Machine-learning estimates, not calculations

When P6_3/mmc CrSb (10-10) on a Fm-3m NaCl (100) substrate is calculated with ML-predicted r²SCAN+rVV10 (remark: this method failed a lab check: work of separation), the work of interfacial separation is 0.2 J/m^2.

When Pnma BaCeO3(001) on Fm-3m MgO(100) is calculated with ML-predicted r²SCAN+rVV10, the work of interfacial separation is 0.8 J/m^2.